# Predictions of a model fitted to DFT for known or invented materials

ML-DFT-r2SCAN gives BaNiS<sub>2</sub> (space group #129) a plasma frequency of 1.40 eV.
ML-DFT-r2SCAN gives La<sub>2</sub>YCu<sub>6</sub> (space group #191) a plasma frequency of 4.61 eV.
ML-DFT-r2SCAN gives LaPt<sub>2</sub>P<sub>2</sub> (space group #129) a plasma frequency of 3.78 eV.
ML-DFT-r2SCAN gives TaRuRhPt (space group Pmmm) a plasma frequency of 5.50 eV.
ML-DFT-r2SCAN predicts that Sc<sub>3</sub>CaP<sub>4</sub> (space group #65) has a plasma frequency of 3.38 eV.
ML-DFT-r2SCAN gives La<sub>2</sub>YV<sub>3</sub>As<sub>6</sub> (space group #147) a plasma frequency of 1.32 eV.
ML-DFT-r2SCAN predicts that Fe<sub>3</sub>NiSi<sub>4</sub> (space group #176) has a plasma frequency of 2.07 eV.
ML-DFT-r2SCAN predicts that Sc<sub>4</sub>MnZn (space group #99) has a plasma frequency of 2.54 eV.
ML-DFT-r2SCAN gives Cu<sub>2</sub>Ni<sub>3</sub>Zn (space group #115) a plasma frequency of 5.46 eV.
ML-DFT-r2SCAN gives TiNb<sub>2</sub>Cu (space group #129) a plasma energy in r2SCAN of 4.78 eV.
ML-DFT-r2SCAN predicts that BaNi3Zn2 (space group P6/mmm) has a plasma frequency of 3.96 eV.
ML-DFT-r2SCAN gives Hf<sub>2</sub>NiPt<sub>9</sub> (space group #123) a plasma frequency of 3.39 eV.
ML-DFT-r2SCAN gives LaNd<sub>2</sub>ScIr<sub>8</sub>Pd<sub>4</sub> (space group #113) a plasma frequency of 3.67 eV.
ML-DFT-r2SCAN gives Ca4NbSn3 (space group Pmm2) a plasma frequency of 1.92 eV.
ML-DFT-r2SCAN predicts that Ba<sub>2</sub>Ni<sub>4</sub>Ga<sub>3</sub>Ge (space group #115) has a plasma frequency of 3.77 eV.
ML-DFT-r2SCAN gives FeRh<sub>9</sub>Zn<sub>2</sub> (space group #123) a plasma frequency of 4.26 eV.